A fitted model's guesses.

When Cs2PbO2 in P-1, no. 2 is calculated with ML-r2SCANh, the static εr is 9.

When Sr4Sb2S in Cmce, no. 64 is calculated with ML-r2SCAN and r2SCAN+rVV10, the static εr is 19.

We ran ML-DFT-r2SCAN on La2PdHfO6 in P21/c and found that its static εr is 25.

When Ba2Y6PbW10O42 in Fm-3m, no. 225 is calculated with ML-DFT-r2SCAN, the static εr is 16.

When Zr2Ti2Bi2O11 in Cmc21 is calculated with ML-DFT-r2SCAN, the static εr is 57.

We ran ML-r2SCAN and r2SCAN+rVV10 on Cs2AlIn4AgTe6Se3 in P-3, no. 147 and found that its static εr is 10.

We ran ML-r2SCAN+U, with HSE06's ε∞ on Li4Ni3Hf3Sb2O16 in Cm, no. 8 and found that its static εr is 13.

We ran ML-DFT-HSE06 on BaSi(PO4)2 in C2/m and found that its static εr is 9.

We ran ML-HSEsol on SiY4Se4 in I-4 and found that its static εr is 19.

We ran ML-DFT-HSE06 on Sc2SnTe in I-42d and found that its static εr is 20.

We ran ML-r2SCAN+U and HSE06 on CuAsO4·H2O in C2/c, no. 15 and found that its static εr is 7.

When gallium monoxide in R-3m, no. 166 is calculated with ML-r2SCAN and r2SCAN+rVV10, the static εr is 9.